Task: estimate the ML model of a dielectric-dependent hybrid with spin–orbit coupling result for the LaScO3/NaSbO3 heterojunction on AgNbO3(001) (remark: this method failed a lab check).
Answer: hole barrier from the first layer into the second 0.8 eV

Q: What does an ML model of a dielectric-dependent hybrid with spin–orbit coupling give for the KNbO3/KNb0.25Ta0.75O3 heterojunction on Ba0.5Pb0.5TiO3(001) (remark: this method failed a lab check)?
A: The hole barrier from the first layer into the second is 0.1 eV.

Q: What does an ML model of a dielectric-dependent hybrid with spin–orbit coupling give for the BaSn0.5Zr0.5O3/SrSnO3 heterojunction on LaInO3(001) (remark: this method failed a lab check)?
A: The hole barrier from the first layer into the second is 0.1 eV.

Q: What does an ML model of a dielectric-dependent hybrid with spin–orbit coupling give for the β-AlGaO3/β-Ga0.5Al1.5O3 heterojunction on β-AlIn0.25Ga0.75O3(001) (remark: this method failed a lab check)?
A: The hole barrier from the first layer into the second is 0.2 eV.

Task: estimate the ML model of a dielectric-dependent hybrid with spin–orbit coupling result for the SrSnO3/KTaO3 heterojunction on PbHf0.75Sn0.25O3(001) (remark: this method failed a lab check).
Answer: hole barrier from the first layer into the second -0.5 eV

Task: estimate the ML model of a dielectric-dependent hybrid with spin–orbit coupling result for the K0.5Na0.5Ta0.5Nb0.5O3/LaGaO3 heterojunction on BaTi0.5Ge0.5O3(001) (remark: this method failed a lab check).
Answer: hole barrier from the first layer into the second 0.0 eV

Task: estimate the ML model of a dielectric-dependent hybrid with spin–orbit coupling result for the SrHfO3/LaScO3 heterojunction on KNb0.5Sb0.5O3(001) (remark: this method failed a lab check).
Answer: hole barrier from the first layer into the second -0.5 eV

Q: What does an ML model of a dielectric-dependent hybrid with spin–orbit coupling give for the SrZrO3/SrSn0.5Hf0.5O3 heterojunction on PbZr0.75Ti0.25O3(001) (remark: this method failed a lab check)?
A: The hole barrier from the first layer into the second is 0.2 eV.

Q: What does an ML model of a dielectric-dependent hybrid with spin–orbit coupling give for the SrSn0.75Zr0.25O3/Bi0.5La0.5YO3 heterojunction on BaHf0.25Sn0.75O3(001) (remark: this method failed a lab check)?
A: The hole barrier from the first layer into the second is -1.6 eV.

Task: estimate the ML model of a dielectric-dependent hybrid with spin–orbit coupling result for the YInO3/BaSnO3 heterojunction on Sr0.5Pb0.5Zr0.75Sn0.25O3(001) (remark: this method failed a lab check).
Answer: hole barrier from the first layer into the second 0.6 eV

Q: What does an ML model of a dielectric-dependent hybrid with spin–orbit coupling give for the Pb0.5Sr0.5TiO3/Sr0.5Ca0.5Sn0.25Ti0.75O3 heterojunction on NaTaO3(001) (remark: this method failed a lab check)?
A: The hole barrier from the first layer into the second is 1.4 eV.

Task: estimate the ML model of a dielectric-dependent hybrid with spin–orbit coupling result for the Ca0.5Pb0.5Zr0.75Sn0.25O3/Ca0.5Sr0.5TiO3 heterojunction on Sr0.5Ca0.5Sn0.25Hf0.75O3(001) (remark: this method failed a lab check).
Answer: hole barrier from the first layer into the second 0.6 eV